Estimated by a model fitted to DFT

Formula	Method	Remark	W_sep [J/m^2]
W(110) (Im-3m)/Mo3Ge(110) (Pm-3n) interface	ML-estimated r²SCAN+rVV10	-	5.28
Ag3AsS4(010) (Pmn21)/NaYS2(0001) (R-3m) interface	ML-estimated r²SCAN+rVV10	-	0.44
MnPt(001) (P4/mmm)/ZrO2(001) (P42/nmc) interface	ML-estimated r²SCAN+rVV10	this method failed a lab check: work of separation	1.7
NbP(001) (I41md)/TaAs2(10-1) (C2/m) interface	ML-estimated r²SCAN+rVV10	-	3.08
SrSn(111) (Cmcm)/W(110) (Im-3m) interface	ML-estimated r²SCAN+rVV10	-	2.43
Co(0001) on MoO2(010) (tugarinovite structure)	ML-estimated r²SCAN+rVV10	this method has passed no lab check, and failed one on pairs that react	2
ZrB12(110) (Fm-3m)/Li2Se(110) (Fm-3m) interface	ML-estimated r²SCAN+rVV10	this method failed a lab check: work of separation	1.37
ZrS3(001) (P21/m)/Li3P(0001) (P63/mmc) interface	ML-estimated r²SCAN+rVV10	-	0.45
Pm(0001) (P63/mmc)/TiSi2(001) (Fddd) interface	ML-estimated r²SCAN+rVV10	-	2.87
Cmcm TiSi2(010) on Cmcm ZrSi(010)	ML-estimated r²SCAN+rVV10	-	2.96
LaGa2(0001) (P6/mmm)/TaTe2(20-1) (C2/m) interface	ML-estimated r²SCAN+rVV10	-	1.81
Ti2AlN(0001) (P63/mmc)/YCu5(0001) (P6/mmm) interface	ML-estimated r²SCAN+rVV10	-	4.56